Machine-learning estimates, not calculations

Formula	Functional	Remark	Work of separation per unit area [J/m2]
NbTe$_{2}$(20$\bar{1}$) covered by NiGe(001)	ML-predicted r2SCAN+rVV10	-	0.81
CoPt(100) covered by MnPt(001)	ML-predicted r2SCAN+rVV10	-	4.58
Pb(100) covered by TaS$_{3}$(10$\bar{1}$)	ML-predicted r2SCAN+rVV10	-	0.42
Ba$_{2}$ZrO$_{4}$(110) covered by TaRu(110)	ML-predicted r2SCAN+rVV10	this method failed a lab check: work of separation	1.86